Rough figures, taken from calculations and perturbed at random

Compound; Space group; Case; Method; Remark; Result
Si-I; -; Au_Si-Se_Si pair; approximate HSE06; -; +2/+1 ionization level above the VBM 0.24 eV
crystalline InGaZnO4, with Ga and Zn ordered in rows; -; Li-on-Zn substitution and a single Sn atom replacing Ga on neighbouring sites; approximate HSE06; -; binding energy (positive if they attract) (Li_Zn(+1) + Sn_Ga(+1) → Li_Zn–Sn_Ga(+2)) -0.64 eV
4H-SiC; P63mc; complex of one F atom in an interstitial position and Ga at a site normally held by Si at nearest-neighbour separation; approximate HSE06; -; binding energy (positive if they attract) (Ga_Si(-1) + F_i(-1) → Ga_Si–F_i(-2)) -0.33 eV
anatase TiO2; I41/amd; one Y atom in place of a host Ti atom and a single H interstitial side by side; approximate HSE06; -; binding energy of the neutral pair 3.05 eV
B4 ZnO; -; N substituting for O as a nearest neighbour of a single In atom replacing Zn; approximate HSE06; -; complex binding energy with E_F at mid-gap 0.54 eV
2H-MoS2; P63/mmc; titanium at a molybdenum site beside carbon at a sulfur site; approximate HSE06; -; binding energy (Fermi level at the valence band's top) 0.12 eV
bulk hexagonal BN; -; C occupying one N site and a single B vacancy side by side; approximate HSE06; C_N–v_B can rearrange into a lower defect; ε(-1/-2) above the valence band maximum 2.83 eV
GaN; -; 0 state of the Ar interstitial, wurtzite; approximate r2SCAN; -; migration barrier (within the (0 0 1) plane) 0.72 eV
β-Ga2O3; C2/m; nearest-neighbour pair of Mg substituting for Ga and Be on the Ga sublattice; approximate HSE06; the host may rearrange around Be_Ga–Mg_Ga(+1); binding energy of the +1 complex 0.66 eV
β-Si3N4; -; C_N-C_Si complex; approximate HSE06; -; transition level below conduction band (+2/+1) 6.04 eV
rhombohedral LaAlO3; R-3c; Hf on Al's site next to Mg on Al's site; approximate HSE06; -; transition level for +2/+1 relative to the VBM -0.22 eV
ZrO2; P21/c; migration of interstitial Ni, monoclinic, charge +2; approximate HSE06; "At the highest saddle the closed shell isn't the lowest electronic state; If the spin changes on the way, to 2 unpaired electrons, the barrier in r2SCAN could be as low as 3.06 eV; If the spin changes on the way, to 2 unpaired electrons, the barrier in HSE06 could be as low as 2.79 eV"; migration barrier (within the (1 0 0) plane) 3.64 eV